{"compound": "Si-Y-O-N glass (cation ratio Si:Y = 55:45, N/(N+O) = 0.09)", "method": "ML-r²SCAN", "remark": "a learned potential made the glass", "formation energy [eV/atom]": -3.1}
{"compound": "GdLa3O4Cl4", "space_group": "Pmm2", "method": "ML-r2SCAN+rVV10", "mean electron effective mass [m_e]": 3}
{"compound": "YMoN3", "space_group": "Ama2", "system": "(100) facet, from the bulk band edges", "method": "ML-r²SCAN", "ionization energy [eV]": 4.9}
{"compound": "Al-Hf-Si-O-N glass (cation ratio Al:Hf:Si = 86:7:7, N/(N+O) = 0.5)", "method": "ML-r2SCAN+rVV10", "remark": "a learned potential made the glass", "Young's modulus [GPa]": 195}
{"compound": "gallium titanium oxide glass (Ti/(Ga+Ti) = 0.23)", "method": "ML-r²SCAN", "remark": "a learned potential made the glass", "estimated gap with tail states [eV]": 3.2}
{"compound": "Ca-ended CaZrO3(010)/Ag(111) interface", "method": "ML-r2SCAN+rVV10", "remark": "this method failed a lab check", "work of separation [J/m²]": 0.8}
{"compound": "CaYAlTiO6", "space_group": "C2", "method": "ML-r²SCAN", "estimated band gap [eV]": 3.6}
{"compound": "Hg0.6875Cd0.3125S0.0625Se0.9375/In0.0625Al0.5625Ga0.375Sb interface, (001) orientation, at the in-plane lattice constant of GaSb", "method": "ML-HSE06 + SOC", "remark": "this method failed a lab check", "electron barrier from the first layer into the second [eV]": 1.6}
{"compound": "rhombohedral MgAl2Se4(0001) on tetragonal CdZnTe2(100) [zincblende (110)], coincidence cell 4", "method": "ML-r2SCAN+rVV10", "remark": "this method failed a lab check", "work of separation [J/m²]": 0.2}
{"compound": "NaBi3O4At2", "space_group": "Amm2", "system": "interstitial Bi", "method": "ML-HSE", "remark": "further charges may be stable", "transition level above valence band (0/-1) [eV]": 1.8}
{"compound": "Cu2CoGeSe2S2", "space_group": "Pmn21", "system": "point defect Mg(Cu), Δμ at the growth limit of lowest defect ΔHf", "method": "ML-r2SCAN with HSE06 band edges", "remark": "further charges may be stable", "formation energy with Fermi level in mid gap [eV]": 0.9}
{"compound": "orthorhombic NiGe(101) on cubic BaNbO3(100)", "method": "ML-r2SCAN+rVV10", "remark": "this method failed a lab check", "work of separation [J/m²]": 1.8}
{"compound": "AlSb0.5As0.5/In0.8125Ga0.1875As0.6875P0.3125 interface, (001) orientation, at the in-plane lattice constant of InP", "method": "ML-HSE06 + SOC", "remark": "this method failed a lab check", "hole barrier from the first layer into the second [eV]": 0.0}
{"compound": "MgCdSn2P4", "space_group": "I-4", "system": "neutral point defect Vac(P), P-rich limit", "method": "ML-r²SCAN", "formation energy [eV]": 1.9}
{"compound": "V8In3B6Au", "space_group": "Pm", "method": "ML-r²SCAN", "shear modulus [GPa]": 88}
{"compound": "C15H14CuIN6O2", "space_group": "R-3m", "method": "ML-r2SCAN+rVV10", "mean electron effective mass [m_e]": 6}
{"compound": "In3AlAs4", "space_group": "P-43m", "system": "point defect In(i), Δμ at the growth limit of lowest defect ΔHf", "method": "ML-r2SCAN with HSE06 band edges", "remark": "further charges may be stable", "formation energy with Fermi level in mid gap [eV]": 2.3}
{"compound": "BaCaMo3O8", "space_group": "P63mc", "method": "ML-r2SCAN+U", "shear modulus [GPa]": 37}
{"compound": "Rb3PaSn2Te6", "space_group": "C2/m", "system": "calculated at 300 K", "method": "ML-r2SCAN+rVV10", "isotopically pure lattice thermal conductivity [W/(m K)]": 0.8}
{"compound": "CaAu5/Ge(001)", "method": "ML-r2SCAN with HSE06 band edges", "remark": "this method failed a lab check", "electron barrier [eV]": 0.4}
{"compound": "BaPSe3 bilayer", "method": "ML-r2SCAN+rVV10", "remark": "this method failed a lab check", "work of separation [J/m²]": 0.25}
{"compound": "monoclinic Sr2B2O5(100)/orthorhombic AlInN2(100) [wurtzite (11-20)] heterostructure", "method": "ML-r2SCAN+rVV10 with HSE06 band edges", "valence offset (film less substrate) [eV]": -2.0}
{"compound": "Ca3Mn2W2O12", "space_group": "P1", "method": "ML-r2SCAN+U", "remark": "without LO-TO splitting", "highest zone-center phonon frequency [cm-1]": 874}
{"compound": "Cs5SnSbP2", "space_group": "Pnma", "system": "neutral Sb vacancy, Sb-rich", "method": "ML-r²SCAN", "formation energy [eV]": 2.2}